Estimates for ideal, clean interfaces

P-3m1 MgCl2(0001) on Fm-3m KCl(100) by surrogate r²SCAN+rVV10 -> work of separation 0.17 J/m²
CoPt(100) grown on ZrTe(10-11) by surrogate r²SCAN+rVV10 -> work of separation 3.86 J/m²
ZrB2(11-20) grown on CaTiO3(010) by surrogate r²SCAN+rVV10 (remark: this method failed a lab check: work of separation) -> work of separation 2.33 J/m²
NdS(100) grown on MnO2(100) by surrogate r²SCAN+rVV10 (remark: this method failed a lab check: work of separation) -> work of separation 2.19 J/m²
cubic SrZrO3(110) grown on ZrS3(001) by surrogate r²SCAN+rVV10 -> work of separation 0.42 J/m²
NiSi(001) grown on HoMg(110) by surrogate r²SCAN+rVV10 -> work of separation 3.16 J/m²
Nb5Te4(110) grown on Mo2GaC(10-10) by surrogate r²SCAN+rVV10 -> work of separation 0.96 J/m²
Cmcm ZrGe2(021) on I41/amd Sn(110) by surrogate r²SCAN+rVV10 -> work of separation 1.37 J/m²
Pm-3m HfIr3(100) on Pnma PtGe(001) by surrogate r²SCAN+rVV10 -> work of separation 4.14 J/m²
P63/mmc WSe2(0001) on P-4m2 InGaP2(100) [zincblende (110)] by surrogate r²SCAN+rVV10 -> work of separation 0.3 J/m²
P42/mnm TiO2(110) on P4/nmm BaHCl(001) by surrogate r²SCAN+rVV10 -> work of separation 0.41 J/m²
Rh(111) grown on AgYTe2(100) by surrogate r²SCAN+rVV10 (remark: this method failed a lab check: work of separation) -> work of separation 2.07 J/m²
Ir(111) grown on SrTl(110) by surrogate r²SCAN+rVV10 -> work of separation 2.95 J/m²
LuPd(110) grown on GdAlO3(001) by surrogate r²SCAN+rVV10 (remark: this method failed a lab check: work of separation) -> work of separation 1.7 J/m²
Y3Ge4(001) grown on NaN3(11-20) by surrogate r²SCAN+rVV10 (remark: this method failed a lab check: work of separation) -> work of separation 0.75 J/m²
hexagonal ZnS(0001)B grown on CaF2(111) by surrogate r²SCAN+rVV10 -> work of separation 0.43 J/m²
CoGa3(111) grown on Y5Ge3(0001) by surrogate r²SCAN+rVV10 -> work of separation 2.66 J/m²
LaZn5(10-10) grown on Y3Ge5(010) by surrogate r²SCAN+rVV10 -> work of separation 1.96 J/m²
Gd3BiO3(100) grown on GaAs(110) by surrogate r²SCAN+rVV10 -> work of separation 1.18 J/m²
Zn(0001)/ZnAl2O4(001) stack by surrogate r²SCAN+rVV10 (remark: this method failed a lab check: a work of adhesion's change between two substrates) -> work of separation 0.48 J/m²
Mg(0001)/Ta-terminated TaB2(0001) stack by surrogate r²SCAN+rVV10 (remark: this method has passed no lab check, and failed one on pairs that react) -> work of separation 3.02 J/m²
AgInS2(101) grown on Xe(110) by surrogate r²SCAN+rVV10 -> work of separation 0.18 J/m²
cubic ZrO2(111) grown on TlI(010) by surrogate r²SCAN+rVV10 -> work of separation 0.29 J/m²
LuMg(100) grown on LaNi2(100) by surrogate r²SCAN+rVV10 -> work of separation 2.98 J/m²